# ML estimates

SnPF (Cmc2_1, orthorhombic) was studied in ML-r2SCAN+rVV10 and r2SCAN, where its polaron binding energy for electrons equals 37 meV. Within ML-DFT (r2SCAN), PdRh4Ir7 (P-1, triclinic) is found to have a cohesion energy calculated with SO coupling of 5.81 eV/atom. Rb3TaTe5Se2 (C2, monoclinic) was studied in ML-r2SCAN+rVV10 and r2SCAN, where its maximum effective transverse piezoelectric coefficient e31,f equals 0.181 C/m2. Within ML-r2SCAN shifted to the HSE06 gap with spin–orbit coupling, K2GeCl6 (P-31m, trigonal) is found to have a refractive index perpendicular to the c axis at 589 nm of 1.76.